Learned estimates of DFT results for known or invented materials (not simulated directly).

[ML-r²SCAN+rVV10] Fm-3m KCl(100) on P-3m1 HfS2(0001) (remark: this method failed a lab check): work of separation = 0.19 J/m²
[ML-HSE06 hybrid DFT] Yb2O2(HfN2) (space group P-3m1), (01-11) surface, from the bulk band edges: ionization energy = 5.25 eV
[ML-r2SCAN meta-GGA] lead zirconium oxide (PbZrO₄) (space group No. 18): static dielectric constant = 25.9
[ML-r2SCAN meta-GGA] potassium hafnium zinc oxide (K₄HfZn₄O₁₀) (space group No. 6): estimated band gap = 1.99 eV